Predictions of a model fitted to DFT for real and hypothetical materials:

1. a-P$_{0.8}$In$_{0.2}$O$_{2.3}$ on a ML WSe$_{2}$ substrate: ML-r2SCAN with hybrid band edges (remark: a learned potential made the glass; this method failed a lab check) electron injection barrier 1.09 eV
2. a-HfO$_{2}$ on a SiGe substrate: ML-r2SCAN with hybrid band edges (remark: a learned potential made the glass; this method failed a lab check) electron injection barrier 2.03 eV
3. a-Hf$_{0.6}$Sr$_{0.4}$O$_{1.6}$ on a 4H-SiC substrate: ML-r2SCAN with hybrid band edges (remark: a learned potential made the glass; this method failed a lab check) electron injection barrier 0.41 eV
4. a-Hf$_{0.9}$P$_{0.1}$O$_{2.05}$ on a Si substrate: ML-r2SCAN with hybrid band edges (remark: a learned potential made the glass; this method failed a lab check) electron injection barrier 1.71 eV
5. amorphous Tb0.6P0.4O1.16N0.5 on GaN: ML-r2SCAN with hybrid band edges (remark: a learned potential made the glass; this method failed a lab check; 4f levels left out) electron injection barrier 2.36 eV
6. a-Pr$_{0.6}$Zr$_{0.4}$Se$_{1.03}$N$_{0.44}$ on a 4H-SiC substrate: ML-r2SCAN with hybrid band edges (remark: a learned potential made the glass; this method failed a lab check; 4f levels left out) electron injection barrier -0.18 eV
7. a-Al$_{0.6}$Nb$_{0.4}$O$_{1.9}$ on a Ge substrate: ML-r2SCAN with hybrid band edges (remark: a learned potential made the glass; this method failed a lab check) electron injection barrier 1.72 eV
8. amorphous Ti0.9Ba0.1O1.9 on 4H-SiC: ML-r2SCAN with hybrid band edges (remark: a learned potential made the glass; this method failed a lab check) electron injection barrier -0.35 eV
9. a-Hf$_{0.9}$Si$_{0.1}$O$_{2}$ on a GaN substrate: ML-r2SCAN with hybrid band edges (remark: a learned potential made the glass; this method failed a lab check) electron injection barrier 2.10 eV
10. amorphous Si0.7Y0.3O1.85 on Si: ML-r2SCAN with hybrid band edges (remark: a learned potential made the glass; this method failed a lab check) electron injection barrier 2.38 eV
11. amorphous Ti0.8Sm0.2O1.9 on monolayer WS2: ML-r2SCAN with hybrid band edges (remark: a learned potential made the glass; this method failed a lab check; 4f levels left out) electron injection barrier 0.50 eV
12. amorphous Ta0.8Y0.2O2.3 on GaN: ML-r2SCAN with hybrid band edges (remark: a learned potential made the glass; this method failed a lab check) electron injection barrier 1.41 eV
13. amorphous Ga0.9Dy0.1O1.5 on InSb: ML-r2SCAN with hybrid band edges (remark: a learned potential made the glass; this method failed a lab check; 4f levels left out) electron injection barrier 1.31 eV
14. a-Dy$_{0.7}$Sm$_{0.3}$O$_{1.5}$ on a 4H-SiC substrate: ML-r2SCAN with hybrid band edges (remark: a learned potential made the glass; this method failed a lab check; 4f levels left out) electron injection barrier -0.28 eV
15. a-Ca$_{0.5}$Ti$_{0.5}$O$_{1.29}$N$_{0.14}$ on a SiGe$_{3}$ substrate: ML-r2SCAN with hybrid band edges (remark: a learned potential made the glass; this method failed a lab check) electron injection barrier 1.68 eV
16. a-Hf$_{0.5}$Si$_{0.5}$O$_{1.45}$N$_{0.36}$ on a Si substrate: ML-r2SCAN with hybrid band edges (remark: a learned potential made the glass; this method failed a lab check) electron injection barrier 1.64 eV
17. a-Ca$_{0.7}$Si$_{0.3}$O$_{1.3}$ on a Ge substrate: ML-r2SCAN with hybrid band edges (remark: a learned potential made the glass; this method failed a lab check) electron injection barrier 2.91 eV
18. a-Nd$_{0.6}$Sc$_{0.4}$O$_{1.09}$N$_{0.27}$ on a GaN substrate: ML-r2SCAN with hybrid band edges (remark: a learned potential made the glass; this method failed a lab check; 4f levels left out) electron injection barrier 1.12 eV
19. amorphous In2Zn2O5 on 4H-SiC: ML-r2SCAN with hybrid band edges (remark: a learned potential made the glass; this method failed a lab check) electron injection barrier -1.85 eV
20. a-Si$_{0.7}$Ti$_{0.3}$O$_{2}$ on a ML MoSe$_{2}$ substrate: ML-r2SCAN with hybrid band edges (remark: a learned potential made the glass; this method failed a lab check) electron injection barrier 1.08 eV
21. a-Hf$_{0.8}$Zr$_{0.2}$S$_{2}$ on a GaN substrate: ML-r2SCAN with hybrid band edges (remark: a learned potential made the glass; this method failed a lab check) electron injection barrier 0.88 eV
22. a-P$_{0.7}$Hf$_{0.3}$O$_{2.35}$ on a SiGe substrate: ML-r2SCAN with hybrid band edges (remark: a learned potential made the glass; this method failed a lab check) electron injection barrier 3.57 eV
23. a-Lu$_{0.6}$La$_{0.4}$O$_{1.5}$ on an InAlAs$_{2}$ substrate: ML-r2SCAN with hybrid band edges (remark: a learned potential made the glass; this method failed a lab check) electron injection barrier 1.80 eV
24. a-La$_{0.6}$Al$_{0.4}$O$_{1.5}$ on an InP substrate: ML-r2SCAN with hybrid band edges (remark: a learned potential made the glass; this method failed a lab check) electron injection barrier 2.74 eV